Machine-learning estimates for materials that may not exist:

Compound, Space group, Method, Mass density [g/cm^3]
SrV2Bi2P2O13, Amm2, ML-r2SCAN+U, 5.68
LaVSi3, P63/mmc, ML-r2SCAN, 5.00
Sn4TeW3O13, I-4, ML-r2SCAN, 7.07
Ga8PtCu3, P4/mmm, ML-r2SCAN, 8.08
Si3HF6KO4Te2, C2/c, ML-r2SCAN+rVV10, 3.44
ZrHf2N4, Cmcm, ML-r2SCANh, 10.1
K3U3Ti3Al6Te23, Amm2, ML-r2SCAN+rVV10, 5.21
W3Si, Pm-3n, ML-r2SCAN, 16.5